Rough figures, taken from calculations and perturbed at random.

With exchange and correlation described by approximate HSE, the Ec − ε(6−/4−) for the O_i–Ti_Hf complex in ferroelectric orthorhombic hafnium oxide (remark: Ti_Hf–O_i(-6) may not be converged) is -0.09 eV.
The entry for the O_i–B_Si complex in zinc-blende Si0.5Ge0.5 (ordered alloy) (remark: at or just beyond a band edge in HSE06) records the approximate HSE Ec − ε(1−/1+) as about 0.9 eV.
Property: Ec − ε(0/1+); system: the Si_Al–Mg_Al complex in alpha-alumina (R-3c, #167); approximate HSE value: about 7.77 eV.
According to approximate HSE, the Ec − ε(2−/1−) for the Sr_La–Hf_La complex in hexagonal lanthanum oxide (P-3m1, #164) equals 0.09 eV.
Using approximate HSE, we find that the Ec − ε(4+/6+) for C on O's site next to Sn on Hf's site in monoclinic HfO2 (P21/c) (remark: the host may rearrange around C_O–Sn_Hf(+6); C_O–Sn_Hf(+6) may not be converged) is 4.17 eV.
In this work, the Ec − ε(1−/1+) for the Hf_Ga–C_O complex in beta-gallium oxide (C2/m, #12) at the approximate HSE level is 0.7 eV.
Modelling Ge on La's site next to a vacancy of O in hexagonal La2O3 (P-3m1) with approximate HSE, one finds that the Ec − ε(1−/1+) is 1.24 eV.
Question: For the Si_Al–Hf_Al complex in θ-alumina, what is the Ec − ε(1−/0) in approximate HSE? Answer: about 0.19 eV.
